Ta-terminated ε-TaN-type TaN (0001)–Pb (111) interface by ML-r²SCAN+rVV10 (remark: this method failed a lab check) => work of separation 3.1 J/m^2
anatase-type TiO2 (001)–Pt3Sn (111) interface by ML-r²SCAN+rVV10 (remark: this method failed a lab check) => work of separation 1.0 J/m^2
TaN-terminated Ta2N (11−21)–W (110) interface by ML-r²SCAN+rVV10 (remark: this method failed a lab check) => work of separation 4.9 J/m^2
WSi-terminated W5Si3 (110)–Ni (111) interface by ML-r²SCAN+rVV10 (remark: this method failed a lab check) => work of separation 4.8 J/m^2
Cr(110) on LaOCl(001) (matlockite structure) by ML-r²SCAN+rVV10 (remark: this method failed a lab check) => work of separation 0.7 J/m^2
B-terminated YB2 (0001)–Sr (111) interface by ML-r²SCAN+rVV10 (remark: this method failed a lab check) => work of separation 3.4 J/m^2
LaB6 (111)–Ni (001) interface by ML-r²SCAN+rVV10 (remark: this method failed a lab check) => work of separation 3.1 J/m^2
Nb2O5 (100)–Tl (0001) interface by ML-r²SCAN+rVV10 (remark: this method failed a lab check) => work of separation 0.5 J/m^2
YAlO3 (100)–Ag (111) interface by ML-r²SCAN+rVV10 (remark: this method failed a lab check) => work of separation 0.9 J/m^2
NaF (110)–Os (0001) interface by ML-r²SCAN+rVV10 (remark: this method failed a lab check) => work of separation 0.6 J/m^2
GaPO4 (01−12)–Tl (0001) interface by ML-r²SCAN+rVV10 (remark: this method failed a lab check) => work of separation 0.6 J/m^2
LaScO3 (100)–Cu3Au (111) interface by ML-r²SCAN+rVV10 (remark: this method failed a lab check) => work of separation 1.1 J/m^2
Al-terminated Ta2AlC (0001)–Sb (0001) interface by ML-r²SCAN+rVV10 (remark: this method failed a lab check) => work of separation 1.0 J/m^2
SrVO3 (110)–Rh (111) interface by ML-r²SCAN+rVV10 (remark: this method failed a lab check) => work of separation 1.4 J/m^2
Ta-terminated Ta2N (10−11)–Fe (110) interface by ML-r²SCAN+rVV10 (remark: this method failed a lab check) => work of separation 4.6 J/m^2
Os(0001) on Li2O(110) (antifluorite structure) by ML-r²SCAN+rVV10 (remark: this method failed a lab check) => work of separation 1.3 J/m^2